Output of a DFT surrogate for known or invented materials (not simulated directly)

ML-r2SCAN+rVV10 with HSE06 band edges gives monolayer α-In2Se3 (tetrahedral In down) on TiTe2 (remark: this method failed a lab check) an electron barrier of 1.00 eV.